Surrogate-model predictions

ML-predicted r2SCAN+rVV10 gives SrMg2Sb2(10-11) covered by KBr(100) a work of separation of 0.4 J/m².
ML-predicted r2SCAN+rVV10 predicts that CdTe(110) covered by Sc3InN(110) (remark: this method failed a lab check: work of separation) has a work of separation of 1.8 J/m².
ML-predicted r2SCAN+rVV10 predicts that Fm-3m Ac(100) on Pbam Ru5Si3(010) has a work of separation of 3.3 J/m².
ML-predicted r2SCAN+rVV10 gives monoclinic ZrO2(11-1) covered by TiGa3(101) (remark: this method failed a lab check: work of separation) a work of separation of 1.1 J/m².
ML-predicted r2SCAN+rVV10 gives LaYO3(110) covered by MoSi2(110) (remark: this method failed a lab check: work of separation) a work of separation of 1.4 J/m².
ML-predicted r2SCAN+rVV10 gives PtGe(011) covered by cubic La(100) a work of separation of 3 J/m².
ML-predicted r2SCAN+rVV10 gives NaInSe2(10-14) covered by Rh(100) (remark: this method failed a lab check: work of separation) a work of separation of 2 J/m².
ML-predicted r2SCAN+rVV10 gives P-3m1 CaMg2Sb2(10-11) on Fm-3m MgO(100) a work of separation of 0.5 J/m².
ML-predicted r2SCAN+rVV10 predicts that Pmmn Cu3Al(001) on R-3 BaSnF6(01-12) (remark: this method failed a lab check: work of separation) has a work of separation of 0.6 J/m².
ML-predicted r2SCAN+rVV10 gives the interface between Cu3Au(111) and YSi(010) (CrB type) (remark: this method has passed no lab check, and failed one on pairs that react) a work of separation of 2.6 J/m².
ML-predicted r2SCAN+rVV10 predicts that hexagonal GaN(10-10) covered by YB4(110) (remark: this method failed a lab check: work of separation) has a work of separation of 2.5 J/m².
ML-predicted r2SCAN+rVV10 predicts that Fm-3m Al(111) on Pm-3m HoTl(100) has a work of separation of 2.3 J/m².
ML-predicted r2SCAN+rVV10 predicts that VIr3(100) covered by LaGa2(10-12) has a work of separation of 3.7 J/m².
ML-predicted r2SCAN+rVV10 gives Sb2TeSe2(0001) covered by V2O5(001) a work of separation of 0.3 J/m².
ML-predicted r2SCAN+rVV10 gives Fd-3m CoAl2O4(100) on P63/mmc CuAlO2(10-10) a work of separation of 1.5 J/m².
ML-predicted r2SCAN+rVV10 gives Sr(10-11) covered by Cr(100) a work of separation of 1.4 J/m².
ML-predicted r2SCAN+rVV10 predicts that the interface between Cr(110) and WO2(111) (tugarinovite type) (remark: this method has passed no lab check, and failed one on pairs that react) has a work of separation of 2.9 J/m².
ML-predicted r2SCAN+rVV10 gives cubic C(111) covered by PtIn2(111) (remark: this method failed a lab check: work of separation) a work of separation of 2.4 J/m².
ML-predicted r2SCAN+rVV10 gives AuSn(0001) covered by TiSi2(010) (Fddd) a work of separation of 2.5 J/m².
ML-predicted r2SCAN+rVV10 predicts that BaMg2As2(0001) covered by hexagonal CdSe(11-20) has a work of separation of 0.6 J/m².
ML-predicted r2SCAN+rVV10 predicts that BaTi2O5(10-1) covered by MnPd(110) (remark: this method failed a lab check: work of separation) has a work of separation of 1.4 J/m².
ML-predicted r2SCAN+rVV10 predicts that Fd-3m ZnAl2O4(110) on R3c BiFeO3(11-20) has a work of separation of 3.4 J/m².
ML-predicted r2SCAN+rVV10 predicts that ZrTe5(010) covered by Nb3Au(100) has a work of separation of 1.9 J/m².
ML-predicted r2SCAN+rVV10 predicts that the interface between Na(110) and VC(001) (rock salt type) (remark: this method has passed no lab check, and failed one on pairs that react) has a work of separation of 1.1 J/m².
ML-predicted r2SCAN+rVV10 gives Pd(100) covered by ScNi2(100) a work of separation of 4.7 J/m².
ML-predicted r2SCAN+rVV10 gives SnF3(110) covered by Ca3SnO(110) a work of separation of 2.2 J/m².
ML-predicted r2SCAN+rVV10 gives P6/mmm CoSn(0001) on P21/c Pt5Se4(001) a work of separation of 2 J/m².
ML-predicted r2SCAN+rVV10 gives PdGe(101) covered by CuAl2(110) a work of separation of 2.3 J/m².
ML-predicted r2SCAN+rVV10 predicts that CaCN2(01-12) covered by Ag2ZnSnS4(001) has a work of separation of 0.5 J/m².
ML-predicted r2SCAN+rVV10 predicts that C2/m TaAs2(10-1) on P63mc CdSe(10-10) (remark: this method failed a lab check: work of separation) has a work of separation of 0.6 J/m².
ML-predicted r2SCAN+rVV10 predicts that SrHfO3(001) covered by Ge(110) has a work of separation of 1.4 J/m².
ML-predicted r2SCAN+rVV10 predicts that Fd-3m LuIr2(100) on R-3m Bi2Te3(0001) (remark: this method failed a lab check: work of separation) has a work of separation of 1.7 J/m².